Rough figures, taken from calculations and perturbed at random

According to approximate HSE06, N on the O site next to a Si atom occupying a Hf site in HfO2 (Pca21) (remark: some electrons of N_O–Si_Hf(-2) may be the host's own) has a transition level above valence band (-1/-2) of 5.08 eV. According to approximate HSE06, Bi on Si's site next to P on Si's site in c-Si has a ε(+2/+1) − E_V of 0.17 eV. According to approximate HSE06, the C_Si substitutional defect paired with C on the Si sublattice at nearest-neighbour distance in β-Si3N4 (P63/m) (remark: C_Si–C_Si(-4) may not be converged) has a E(-2/-4) − E_VBM of 4.43 eV. At the approximate HSE06 level, a vacant O site as a nearest neighbour of substitutional Al on the Zr site in monoclinic ZrO2 (remark: at or just beyond a band edge in HSE06) shows a -1/-2 thermodynamic level (from VBM) of 4.99 eV.